Rough figures, taken from calculations and perturbed at random.

The entry for vacancy-mediated Pt diffusion on the Zr sublattice in rock-salt ZrN (Fm-3m, No. 225) records the approximate DFT-r2SCAN barrier to long-range migration in three dimensions as 3.24 eV.
Evaluating the migration energy along [1 0 0] for vacancy-mediated P diffusion on the Si sublattice in C54 TiSi₂ (Fddd, No. 70) with approximate DFT-r2SCAN gives about 0.92 eV.
The approximate DFT-r2SCAN value of the barrier to long-range migration in three dimensions for Ga migration by the interstitial mechanism in Sc2O3 (Ia-3, bixbyite, charge +1) is about 1.37 eV.
The barrier to long-range migration in three dimensions obtained with approximate DFT-r2SCAN for vacancy-mediated Zn diffusion on the Pt sublattice in Pt is about 1.01 eV.
Modelling Si interstitial migration in orthorhombic YF₃ (Pnma, No. 62, charge state +4) (remark: 1 of the search's elastic bands or relaxations gave no result, which could hide a lower path) with approximate DFT-HSE06, one finds that the migration energy along [0 1 0] is 2.0 eV.
